Learned estimates of DFT results for known or invented materials (not first-principles results):

1. V16NSe15 [Cm, #8]: ML-r2SCAN ε_inf 13.7
2. AlIn2AsP2S12 [Cc, #9]: ML-r2SCAN electronic part of the relative permittivity at the r²SCAN level 5.39
3. Li2Mo3Se4 [R-3, #148]: ML-HSEsol ε_inf 10.0
4. SbSeS2 [P1, #1]: ML-HSE06 ε_inf 6.74
5. Ag10Mo3W2F30 [P212121, #19]: ML-HSE06 ε_inf 2.71
6. Mg2O2F3 [P-1]: ML-HSE06 ε_inf 2.06
7. BaHg3Sc2Ru2O12 [Pn-3, #201]: ML-r2SCAN ε_inf 8.7
8. Na3Gd(CO3)3 [Ama2, #40]: ML-HSE06 ε_inf 2.46
9. Cu2AsH3Se2O10 [Pbam, #55]: ML-HSE06 ε_inf 3.15
10. RbTaAs2O8 [C2/m, #12]: ML-r2SCAN ε_inf 2.99
11. AuSbSe [Pca21, #29]: ML-r2SCAN and r2SCAN+rVV10 ε_inf 18.0
12. TiPtGe [F-43m]: ML-r2SCAN ε_inf 17.1
13. ZnSrTe2 [I-42d, #122]: ML-HSE06 ε_inf 6.33
14. AgYGa4Se8 [C2]: ML-HSE06 ε_inf 6.71
15. HgCuTeF [P4/nmm, #129]: ML-r2SCAN electronic part of the relative permittivity at the r²SCAN level 10.9
16. SrN6H8O4·2H2O [P-1, #2]: ML-r2SCAN+rVV10 and HSE06 ε_inf 2.44
17. ZnB3Sb3Se [R3m, #160]: ML-r2SCAN electronic part of the relative permittivity at the r²SCAN level 11.6
18. Rb2PbF6 [Fm-3m, #225]: ML-HSE06 ε_inf 2.02
19. Na2Ti3Cl8 [C2/m, #12]: ML-HSE06 ε_inf 2.86
20. LiMg6AlO8 [Pm, #6]: ML-r2SCAN electronic part of the relative permittivity at the r²SCAN level 2.94
21. AcAlNpO6 [P312, #149]: ML-HSE06, on the structure from r2SCANh high-frequency dielectric constant (HSE06) 3.85
22. Na2NiSeS [Cmc21, #36]: ML-r2SCANh ε_inf 5.33
23. NdBiO4 [P2/c]: ML-r2SCANh ε_inf 5.04
24. CdB2O4 [R-3, #148]: ML-r2SCAN electronic part of the relative permittivity at the r²SCAN level 3.20
25. MgZn3S4 [Pc]: ML-HSE06 ε_inf 4.73
26. SrZr4O9 [Pmmn]: ML-r2SCANh ε_inf 4.19
27. Sr4MnSbO [I4mm]: ML-HSE06 ε_inf 7.53
28. BaSr2V2O8 [P-1, #2]: ML-r2SCAN0 ε_inf 3.12
29. Y2CdO4 [C2/m, #12]: ML-r2SCAN ε_inf 4.05
30. Sn5O9 [P1, #1]: ML-r2SCAN+U and HSE06 ε_inf 4.65
31. Bi4NbO8Br [Pbcn, #60]: ML-HSE06 ε_inf 5.45
32. Bi2ZrO5 [P42]: ML-r2SCAN ε_inf 5.40